Task: estimate the ML-r2SCAN+U and HSE06 result for Y<sub>2</sub>MgO<sub>4</sub> (Pnma).
Answer: ε<sub>inf</sub> 3.36

Task: estimate the ML-r2SCAN+rVV10 result for Ni (111) bonded to bismite-type Bi<sub>2</sub>O<sub>3</sub> (010) (remark: this method failed a lab check).
Answer: work of separation W<sub>sep</sub> 1.04 J m-2

Task: estimate the ML-r2SCAN with HSE06 band edges result for zirconium-site aluminum in Zr<sub>3</sub>N<sub>4</sub> (Pnma) (remark: further charges may be stable).
Answer: charge-state transition level (0/1+) referenced to the VBM 0.11 eV

Task: estimate the ML-r2SCAN+rVV10 result for a-Ta–La–Ti–Hf–O (14.9 at.% Ta, 8.7 at.% La, 5.5 at.% Ti, 3.2 at.% Hf and 67.7 at.% O) (remark: a learned potential made the glass).
Answer: E 96 GPa

Q: What does ML-r2SCAN+rVV10 with HSE06 band edges give for Sn (100) bonded to In<sub>2</sub>O<sub>3</sub> (01−12) (corundum type)?
A: The n-SBH is -0.35 eV.

Task: estimate the ML-r2SCAN with HSE06's shift result for a-Si–Ba–O–N (34.6 at.% Si, 5.6 at.% Ba, 29.3 at.% O and 30.5 at.% N) (remark: a learned potential made the glass; this method failed a lab check).
Answer: estimated Tauc gap energy E<sub>T</sub> 4.86 eV

Task: estimate the ML-DFT (r2SCAN) result for SrTeP<sub>2</sub>O<sub>8</sub> (C2/m).
Answer: K<sub>0</sub> 61 GPa

Q: What does an ML model of a dielectric-dependent hybrid + spin-orbit coupling give for the junction between β-Al<sub>0.75</sub>Ga<sub>1.25</sub>O<sub>3</sub> and β-Al<sub>1.5</sub>Ga<sub>0.5</sub>O<sub>3</sub> (substrate: β-Ga<sub>2</sub>O<sub>3</sub>(001)) (remark: this method failed a lab check)?
A: The CBM of β-Al<sub>1.5</sub>Ga<sub>0.5</sub>O<sub>3</sub> relative to β-Al<sub>0.75</sub>Ga<sub>1.25</sub>O<sub>3</sub> is 0.64 eV.

Task: estimate the ML-r2SCAN+rVV10 result for C<sub>15</sub>H<sub>15</sub>O<sub>2</sub>RuS (P-1).
Answer: CBM effective mass 9.6 m0

Task: estimate the ML-DFT (r2SCAN) result for Mg4Zn3B6N10 (Cm).
Answer: K<sub>0</sub> 127 GPa

Task: estimate the ML-r2SCAN+rVV10 result for a-ZrGeTeS (atomic ratio Zr:Ge:Te:S = 46:26:13:15) (remark: a learned potential made the glass).
Answer: density 5.99 g cm⁻³

Q: What does ML-r2SCAN with HSE06 band edges give for PtIn2 on ZnTe(110) (remark: this method failed a lab check)?
A: The n-SBH is 1.22 eV.

Task: estimate the ML-DFT (r2SCAN) result for Mg<sub>5</sub>CaO<sub>6</sub> (C2/m) (at 300 K).
Answer: isotopically pure lattice thermal conductivity 13.5 W/m·K

Task: estimate the ML-r2SCAN+rVV10 result for FrAg2CuSe2 (C2/m).
Answer: CBM effective mass 0.45 m0

Task: estimate the ML-r2SCAN+rVV10 with HSE06 band edges result for tellurium-site iodine in zincblende MgTe (in the growth that favours it most) (remark: further charges may be stable).
Answer: formation energy for E<sub>F</sub> in the middle of the band gap 0.05 eV

Task: estimate the ML-DFT (r2SCAN) result for the (112) face of Cu<sub>5</sub>Si<sub>3</sub> (I4/mcm).
Answer: surface energy per unit area 0.82 J m-2

Q: What does ML-r2SCAN, quasi-harmonic to first order give for HfNi15Ge4 (P4/mmm)?
A: The mean linear thermal expansion coefficient at 300 K from r2SCAN is 11.4 10⁻⁶/K.

Task: estimate the ML-DFT (r2SCAN) result for WAlCo metallic glass (atomic ratio W:Al:Co = 54:38:8) (remark: a learned potential made the glass; the modulus is about 15% above a fully relaxed glass's).
Answer: E 188 GPa

Q: What does ML-HSE06 + spin-orbit coupling give for the junction between Hg<sub>0.5</sub>Zn<sub>0.5</sub>Se and Hg<sub>0.125</sub>Mg<sub>0.875</sub>S (substrate: GaAs(001)) (remark: this method failed a lab check)?
A: The VBM of Hg<sub>0.5</sub>Zn<sub>0.5</sub>Se relative to Hg<sub>0.125</sub>Mg<sub>0.875</sub>S is 1.51 eV.

Task: estimate the ML-r2SCAN with hybrid band edges result for the interface between Er<sub>0.7</sub>Si<sub>0.3</sub>O<sub>1.2</sub>N<sub>0.3</sub> and InP (remark: a learned potential made the glass; this method failed a lab check; 4f levels left out).
Answer: conduction band offset (Er<sub>0.7</sub>Si<sub>0.3</sub>O<sub>1.2</sub>N<sub>0.3</sub> relative to InP) 2.62 eV

Q: What does ML-r2SCAN with HSE06's shift give for a-Ta–W–P–Y–O (18.9 at.% Ta, 4.5 at.% W, 3.7 at.% P, 1.1 at.% Y and 71.8 at.% O) (remark: a learned potential made the glass; this method failed a lab check)?
A: The estimated Tauc gap energy E<sub>T</sub> is 4.35 eV.

Task: estimate the ML-DFT (r2SCAN) result for Ti<sub>2</sub>ZnSrO<sub>6</sub> (C2/c) (remark: without LO-TO splitting).
Answer: highest optical phonon frequency at Γ 836 cm-1

Q: What does ML-r2SCAN+rVV10 give for HfS<sub>2</sub> (0001) [P-3m1] with an Al (100) [Fm-3m] overlayer (remark: this method failed a lab check)?
A: The work of separation W<sub>sep</sub> is 0.41 J m-2.

Task: estimate the ML-DFT (r2SCAN) result for a-Sn–In–Zr–Zn–O (24 at.% Sn, 4.2 at.% In, 4.2 at.% Zr, 2.4 at.% Zn and 65.2 at.% O) (remark: a learned potential made the glass).
Answer: static dielectric constant 15.6

Task: estimate the ML-r2SCAN+U result for PuYbRa<sub>2</sub>O<sub>6</sub> (Fm-3m) (at 300 K).
Answer: isotopically pure lattice thermal conductivity 4.6 W/m·K

Q: What does ML-DFT (r2SCAN) give for a-AlGeSbS (atomic ratio Al:Ge:Sb:S = 52:17:9:22) (remark: a learned potential made the glass)?
A: The static dielectric constant is 14.8.

Task: estimate the ML-DFT (r2SCAN) result for monoclinic BaCa(O2)2 (C2/m, monoclinic).
Answer: low-frequency dielectric constant 14.3

Q: What does ML-DFT (r2SCAN) give for Ca3AgAl3 (C2/m)?
A: The ΔH<sub>f</sub> is -0.28 eV atom⁻¹.

Task: estimate the ML-r2SCAN+rVV10 result for Na<sub>2</sub>Te (110) [Fm-3m] with a Ti<sub>2</sub>O<sub>3</sub> (01-12) [R-3c] overlayer (remark: this method failed a lab check).
Answer: work of separation W<sub>sep</sub> 0.65 J m-2

Task: estimate the ML-DFT (r2SCAN) result for a-SiB<sub>0.548</sub>C<sub>1.677</sub> (density 2.609 g/cm³) (remark: a learned potential made the glass).
Answer: static dielectric constant 12.4

Q: What does ML-r2SCAN with HSE06 band edges give for antisite sulfur on the manganese sublattice in CrInMnS<sub>4</sub> (P4<sub>1</sub>22) (remark: further charges may be stable)?
A: The charge-state transition level (0/1+) referenced to the VBM is 0.55 eV.

Task: estimate the ML-DFT (r2SCAN) result for pyrochlore Cd<sub>2</sub>Sb<sub>2</sub>O<sub>7</sub>.
Answer: low-frequency dielectric constant 13.4